Estimates from a network trained on simulations for real and hypothetical materials.

We ran ML-r2SCAN on amorphous Si47Sr34Al19 oxide (remark: a learned potential made the glass) and found that its estimated bandgap energy with band tails included is 4.32 eV.

We ran ML-r2SCAN+U on ZnV4(AsO4)6 (#2) and found that its effective mass of electrons is 10.2 mₑ.

When a Rh(111)/NiGe(111) stack is calculated with ML-r2SCAN+rVV10 (remark: this method failed a lab check), the interfacial cleavage energy is 3.67 J/m².

We ran ML-r2SCAN on a (010)-oriented surface of Mg4Zn7 (#12) and found that its work function φ is 4.09 eV.

When a Cd(0001)/Mg-terminated MgB2(0001) stack is calculated with ML-r2SCAN+rVV10 (remark: this method failed a lab check), the interfacial cleavage energy is 1.47 J/m².

We ran ML-r2SCAN with HSE06 band edges on a Ti2AlC/6H-SiC(000-1) stack (remark: this method failed a lab check) and found that its n-type barrier height is 0.29 eV.

When a Hf2Te(100)/InGaSb2(100) [zincblende (110)] junction is calculated with ML-r2SCAN+rVV10 (remark: this method failed a lab check), the work of separation (WoS) is 1.18 J/m².

We ran an ML model of an optimally tuned hybrid with spin-orbit coupling on BiAuP2S6 (#146) and found that its estimated E_gap is 2.23 eV.